Estimated by a model fitted to DFT

Crystal, Functional, Remark, Interfacial work of separation [J/m^2]
Hf5Te4(100) on TlErS2(0001), estimated r2SCAN+rVV10, this method failed a lab check: work of separation, 0.48
Nb3Al2C(110) on Ag(110), estimated r2SCAN+rVV10, -, 2.66
Pt2Si(112) on Sr2Sn(100), estimated r2SCAN+rVV10, this method failed a lab check: work of separation, 2.15
Mo3Ga(110) on Ca3SnO(110), estimated r2SCAN+rVV10, this method failed a lab check: work of separation, 2.3
HfRu(100) on InGaP2(100) [zincblende (110)], estimated r2SCAN+rVV10, this method failed a lab check: work of separation, 3.62
Pm-3m ScRh3(111) on Pnma SrCaSi(001), estimated r2SCAN+rVV10, this method failed a lab check: work of separation, 2.47
PdTe2(0001) on Be(0001), estimated r2SCAN+rVV10, -, 0.86
Re(0001) on CuNbO3(021), estimated r2SCAN+rVV10, this method failed a lab check: work of separation, 1.49
Ba2OTe(001) on KCl(100), estimated r2SCAN+rVV10, -, 0.22
Ta4AlC3(0001) on BaWO4(001), estimated r2SCAN+rVV10, this method failed a lab check: work of separation, 1.27
Fm-3m Co2MnSi(110) on I-42d CuInSe2(110), estimated r2SCAN+rVV10, this method failed a lab check: work of separation, 1.84
P63/mmc Hf(0001) on P-42m AgIn5Se8(001), estimated r2SCAN+rVV10, this method failed a lab check: work of separation, 2.74
LuRh2(110) on InGaSb2(100) [zincblende (110)], estimated r2SCAN+rVV10, this method failed a lab check: work of separation, 2.65
Fm-3m Al(111) on Fm-3m YH2(111), estimated r2SCAN+rVV10, -, 1.46
Pm-3m K3OI(100) on R-3m KDyS2(10-14), estimated r2SCAN+rVV10, -, 0.73
SiS2(100) on orthorhombic BaTiO3(010), estimated r2SCAN+rVV10, -, 0.26